{"formula": "Si(001)/VCoSi interface", "xc": "ML-DFT-r2SCAN", "specific interface energy γi [J m⁻²]": 1.7}
{"formula": "Fe7AgBa2", "sg": "P63/m, no. 176", "xc": "ML-DFT-r2SCAN", "formation energy from the elements [eV/atom]": 0.3}
{"formula": "GaIn2MnO6 (101)", "sg": "Cmce, no. 64", "xc": "ML-r²SCAN+U", "specific surface energy [J m⁻²]": 1.2}
{"formula": "PdPtTh", "sg": "P-62m, no. 189", "xc": "ML-PBEsol + spin-orbit coupling", "electron-phonon resistivity at 300 K [micro-ohm cm]": 31}
{"formula": "Fe in Cu at 750 K", "xc": "ML-DFT-r2SCAN", "ΔG_seg (bulk → GB) [eV]": -0.1}
{"formula": "4H-SiC(0001)/Ta2B interface", "xc": "ML-r²SCAN with HSE06 band edges", "remark": "this method failed a lab check", "n-type Schottky barrier height [eV]": 1.0}
{"formula": "CdCo4Ca5O14", "sg": "P21, no. 4", "xc": "ML-r²SCAN+U", "predicted electronic band gap [eV]": 1.0}
{"formula": "ThPIn", "sg": "P-62m, no. 189", "xc": "ML-r²SCAN+rVV10", "rigidity modulus [GPa]": 40}
{"formula": "Fe9Zr2La (10-14)", "sg": "R-3m, no. 166", "xc": "ML-DFT (LDA)", "WF [eV]": 3.8}
{"formula": "C13H15N3O3 (110)", "sg": "Cc, no. 9", "xc": "ML-DFT-r2SCAN", "valence band maximum below the vacuum level [eV]": 5.4}
{"formula": "La2U2Ti2O13", "sg": "C2/m", "case": "interstitial O", "xc": "ML-r²SCAN with HSE06 band edges", "remark": "further charges may be stable", "(+/0) donor level above the valence band [eV]": 1.1}
{"formula": "platinum disulfide", "sg": "R-3m, no. 166", "case": "Cl_{S} defect", "xc": "ML-DD-RSH-CAM", "remark": "further charges may be stable", "(+/0) donor level above the valence band [eV]": 1.2}
{"formula": "LaYO3(110) on Hf2N2S(0001)", "xc": "ML-r²SCAN+rVV10 with HSE06 band edges", "Ev(LaYO3) - Ev(Hf2N2S) [eV]": -2.0}
{"formula": "SnIr (210)", "sg": "Pnma, no. 62", "xc": "ML-DFT-r2SCAN", "WF [eV]": 4.7}
{"formula": "MgKSbTe3 (10-1)", "sg": "P21/m, no. 11", "xc": "ML-r²SCAN+rVV10", "specific surface energy [J m⁻²]": 0.3}
{"formula": "In0.0625Ga0.9375As0.5625Sb0.4375/In0.4375Al0.5625As0.75Sb0.25 on AlP(001)", "xc": "ML-HSE06 + spin-orbit coupling", "remark": "this method failed a lab check", "Ec(In0.4375Al0.5625As0.75Sb0.25) - Ec(In0.0625Ga0.9375As0.5625Sb0.4375) [eV]": -0.2}
{"formula": "Ca4RuO6", "sg": "R-3c", "xc": "ML-DFT-r2SCAN", "hole effective mass [m0]": 3}
{"formula": "monolayer PtSe2 on RuAl(110)", "xc": "ML-r²SCAN+rVV10 with HSE06 band edges", "remark": "this method failed a lab check", "n-type Schottky barrier height [eV]": 1.1}
{"formula": "Ir21V2B6", "sg": "Fm-3m, no. 225", "xc": "ML-DFT-r2SCAN", "mean linear CTE at room temperature [×10⁻⁶ K⁻¹]": 7}
{"formula": "SiO2/HfO2 (amorphous, oxide dipole layer with Pr/Gd = 75/25)", "xc": "ML-DFT-r2SCAN", "remark": "a learned potential made the glass; this method failed a lab check; the HfO2 is largely crystalline", "Vth change [V]": -0.58}
{"formula": "W5Si3 on Si(111), with segregated As", "xc": "ML-r²SCAN with HSE06 band edges", "remark": "this method failed a lab check", "n-type Schottky barrier height [eV]": 0.4}
{"formula": "MgPd(100) with a Cu3TaS4(100) overlayer", "xc": "ML-r²SCAN+rVV10", "remark": "this method failed a lab check", "ideal work of separation (W_sep) [J m⁻²]": 1.6}
{"formula": "TiAl(110)/HfS2(0001)", "xc": "ML-r²SCAN+rVV10 with HSE06 band edges", "remark": "this method failed a lab check", "n-type Schottky barrier height [eV]": 0.2}
{"formula": "CdMgTeSe", "sg": "R3m, no. 160", "case": "N_{Se} defect, at the chemical potential limit most favorable to the defect", "xc": "ML-r²SCAN+rVV10 with HSE06 band edges", "remark": "further charges may be stable", "defect formation energy with EF halfway between the VBM and CBM [eV]": 1.5}
{"formula": "Cs2Se2O7", "sg": "P21, no. 4", "xc": "ML-r²SCANh", "predicted electronic band gap [eV]": 5.2}
{"formula": "IrGd2O6", "sg": "C2/c, no. 15", "case": "Vac_{Ir}^{×} defect, iridium-rich environment", "xc": "ML-DFT-r2SCAN", "E_form [eV]": 7.2}
{"formula": "Be4GeN4", "sg": "P42/nmc, no. 137", "xc": "ML-r²SCANh", "formation energy from the elements [eV/atom]": -0.9}
{"formula": "Zn2BaAs2", "sg": "P-3m1, no. 164", "case": "Ba_{i} defect", "xc": "ML-DFT-HSE06", "remark": "further charges may be stable", "(+/0) donor level above the valence band [eV]": 0.8}
{"formula": "InBeAsTe", "sg": "Pmn21, no. 31", "xc": "ML-HSE06 with spin-orbit coupling where it matters, over all directions", "me* [m0]": 0.24}
{"formula": "BaF2(111) on BaCu2O2(001)", "xc": "ML-r²SCAN+rVV10 with HSE06 band edges", "Ev(BaF2) - Ev(BaCu2O2) [eV]": -4.8}
{"formula": "MgGdRbSe3 (023)", "sg": "Cmcm, no. 63", "xc": "ML-r²SCAN+rVV10", "specific surface energy [J m⁻²]": 0.5}
{"formula": "Ru(10-10)/monolayer SnS junction", "xc": "ML-r²SCAN+rVV10 with HSE06 band edges", "remark": "this method failed a lab check", "n-type Schottky barrier height [eV]": 0.5}